Rough figures, taken from calculations and perturbed at random

At the approximate HSE06 hybrid DFT level, a Li–Na defect pair (Li_{Mg}–Na_{Mg}) in magnesium monoxide shows a complex binding energy (Li_{Mg}⁰ + Na_{Mg}⁰ → (Li_{Mg}–Na_{Mg})⁰, energy released on pairing) of 0.45 eV.
At the approximate HSE06 hybrid DFT level, a F–Ge defect pair (F_{O}–Ge_{Y}) in cubic yttrium(III) oxide (remark: some electrons of F_O–Ge_Y(-4) may be the host's own; the host may rearrange around F_O–Ge_Y(-4); some electrons of Ge_Y(-3) may be the host's own) shows a complex binding energy (Fermi level at the conduction band minimum, energy released on pairing) of 0.99 eV.
According to approximate HSE06 hybrid DFT, a N–O defect pair (N_{i}–O_{i}) in 4H-carborundum (remark: N_i–O_i can rearrange into a lower defect; N_i can rearrange into a lower defect) has a complex binding energy (neutral pair from neutral constituents, energy released on pairing) of 1.09 eV.
According to approximate HSE06 hybrid DFT, an Al–In defect pair (Al_{Sn}–In_{Sn}) in cassiterite (tin(IV) oxide) (remark: Al_Sn–In_Sn(+2) can rearrange into a lower defect; the host may rearrange around Al_Sn–In_Sn(+2)) has a complex binding energy (Al_{Sn}⁺ + In_{Sn}⁺ → (Al_{Sn}–In_{Sn})²⁺, energy released on pairing) of 1.29 eV.
According to approximate HSE06 hybrid DFT, an O–O defect pair (O_{N}–O_{N}) in disilicon dinitride oxide [Cmc21] (remark: the host may rearrange around O_N–O_N(-1)) has a complex binding energy (O_{N}⁻ + O_{N}⁰ → (O_{N}–O_{N})⁻, energy released on pairing) of 0.96 eV.
According to approximate HSE06 hybrid DFT, a Ca–Mn defect pair (Ca_{Ga}–Mn_{Ga}) in gallium mononitride has a complex binding energy (Ca_{Ga}⁻ + Mn_{Ga}⁻ → (Ca_{Ga}–Mn_{Ga})²⁻, energy released on pairing) of -0.16 eV.
At the approximate HSE06 hybrid DFT level, an O–Si defect pair (O_{N}–Si_{Al}) in aluminium nitride shows a complex binding energy (O_{N}⁻ + Si_{Al}⁺ → (O_{N}–Si_{Al})⁰, energy released on pairing) of 1.34 eV.
According to approximate HSE06 hybrid DFT, Mg on Hf's site next to Sr on Hf's site in monoclinic HfO2 [P21/c] (remark: the host may rearrange around Mg_Hf–Sr_Hf(+1); a lower state of Mg_Hf–Sr_Hf(+1) may be missing; the host may rearrange around Mg_Hf(+2); the host may rearrange around Sr_Hf(+2)) has a complex binding energy (Fermi level at the host's own trapped hole's level, energy released on pairing) of 0.38 eV.
According to approximate HSE06 hybrid DFT, a Nb–vacancy defect pair (Nb_{Zr}–V_{O}) in monoclinic zirconium oxide [P21/c] has a complex binding energy (Nb_{Zr}⁺ + V_{O}²⁺ → (Nb_{Zr}–V_{O})³⁺, energy released on pairing) of -0.14 eV.
At the approximate HSE06 hybrid DFT level, a vacancy of Ga next to a vacancy of O in InGaZnO4 [P2/m] (an ordered alloy) (remark: v_Ga can rearrange into a lower defect) shows a complex binding energy (V_{Ga}³⁻ + V_{O}²⁺ → (V_{Ga}–V_{O})⁻, energy released on pairing) of 3.3 eV.
At the approximate HSE06 hybrid DFT level, a P–vacancy defect pair (P_{Si}–V_{Si}) in zinc blende Si0.5Ge0.5 (alloy in an ordered configuration) (remark: P_Si–v_Si can rearrange into a lower defect; P_Si(+1) can rearrange into a lower defect) shows a complex binding energy (neutral pair from neutral constituents, energy released on pairing) of 1.02 eV.
At the approximate HSE06 hybrid DFT level, a Be–C defect pair (Be_{In}–C_{P}) in indium monophosphide (remark: Be_In–C_P(+3) has rearranged away from the named sites) shows a complex binding energy (Be_{In}⁻ + C_{P}⁻ + 5 h⁺ → (Be_{In}–C_{P})³⁺, energy released on pairing) of 0.82 eV.
According to approximate HSE06 hybrid DFT, a B–B defect pair (B_{Be}–B_{Be}) in wurtzite beryllium monoxide has a complex binding energy (B_{Be}⁻ + B_{Be}⁺ → (B_{Be}–B_{Be})⁰, energy released on pairing) of 1.55 eV.
According to approximate HSE06 hybrid DFT, a F–Re defect pair (F_{S}–Re_{Mo}) in 2H-molybdenum(IV) sulfide [P63/mmc] (remark: the donor level of Re_Mo is probably too deep) has a complex binding energy (F_{S}⁻ + Re_{Mo}⁰ → (F_{S}–Re_{Mo})⁻, energy released on pairing) of 0.21 eV.
According to approximate HSE06 hybrid DFT, a P–vacancy defect pair (P_{Se}–V_{W}) in 2H-tungsten(IV) selenide (remark: P_Se–v_W(0) can rearrange into a lower defect; P_Se–v_W can rearrange into a lower defect) has a complex binding energy (neutral pair from neutral constituents, energy released on pairing) of 1.55 eV.
According to approximate HSE06 hybrid DFT, S on Ge's site next to interstitial H in diamond-cubic Ge [Fd-3m] has a complex binding energy (Fermi level at the valence band maximum, energy released on pairing) of 1.03 eV.